To the reader: each result here is what a machine-learned model estimates the named functional would give, not a calculation or measurement. Some random noise has been added.

The predicted interface segregation energy for a substitutional C atom at the buried interface of amorphous AlLaO3-covered Ge(001) (remark: an idealized interface; a learned potential made the glass), using ML-estimated r2SCAN, is -1.0 eV.
Within the ML-estimated r2SCAN approximation, the segregation energy (energy change on moving the dopant from inside the semiconductor to its most stable interface site) for Ru at an interstitial site in the interfacial region of Ti2N (relaxed from COD 1100031)/Ge(111) (remark: an idealized interface) takes the value -2.3 eV.
The predicted interfacial segregation energy (energy at the preferred interface site, taking the semiconductor interior as zero) for S on the Ge sublattice at the Ge(001) face beneath a layer of ScSi (remark: an idealized interface), using ML-estimated r2SCAN, is about -3.2 eV.
Estimated interfacial segregation energy (energy at the preferred interface site, taking the semiconductor interior as zero) for the Cl_i defect at the boundary between Si(001) and a film of YGa6 (remark: an idealized interface) (ML-estimated r2SCAN): about -2.1 eV.
Applied to one Mn atom in an interstitial position at the interface of LaGe on SiGe(001) (remark: an idealized interface), ML-estimated r2SCAN gives the dopant segregation energy (best interface site relative to the semiconductor interior, negative if the interface is preferred) as -1.6 eV.
In ML-estimated r2SCAN, the solute segregation energy (energy with the dopant at its preferred interface site less that with it in the semiconductor) associated with one Zn atom in place of a host Si atom at the interface of SiGe(001) with an overlayer of amorphous La0.6Sc0.4O1.5 (remark: an idealized interface; a learned potential made the glass) is -0.23 eV.
The segregation energy (minimum dopant energy over interface sites minus its energy within the semiconductor) obtained with ML-estimated r2SCAN for a substitutional As atom placed at the Pt-on-Ge(111) interface (remark: an idealized interface) is about -0.90 eV.
Entry for one Hf atom in an interstitial position at the boundary between Ge(001) and a film of amorphous Sc0.9Si0.1O1.55 (remark: an idealized interface; a learned potential made the glass): ML-estimated r2SCAN bulk-to-interface segregation energy = about -6.71 eV.
If you need the bulk-to-interface segregation energy for an interstitial W atom at the interface between TaSi2 (CrSi2 type) and Ge(111) (remark: an idealized interface), ML-estimated r2SCAN gives about -3.5 eV.
Question: For substitutional Ge on the Si site placed at the amorphous Tb2O3-on-Si(001) interface (remark: an idealized interface; a learned potential made the glass), what is the interfacial segregation energy (energy at the preferred interface site, taking the semiconductor interior as zero) in ML-estimated r2SCAN? Answer: 0.2 eV.
For Sb at a site normally held by Si in the interfacial region of amorphous La0.8Si0.2O1.6/Si(001) (remark: an idealized interface; a learned potential made the glass), the segregation energy (minimum dopant energy over interface sites minus its energy within the semiconductor) at the ML-estimated r2SCAN level of theory is about 0.3 eV.
The ML-estimated r2SCAN result for the segregation energy (dopant energy at the best interface site minus that inside the semiconductor) of a substitutional S atom in the interfacial region of PtGe2/Si(110) (remark: an idealized interface) is -2.48 eV.
For one C atom in an interstitial position at the interface of Si(110) with an overlayer of GdSi2 (ThSi2 type) (remark: an idealized interface), the dopant segregation energy (best interface site relative to the semiconductor interior, negative if the interface is preferred) expected from ML-estimated r2SCAN is -2.6 eV.
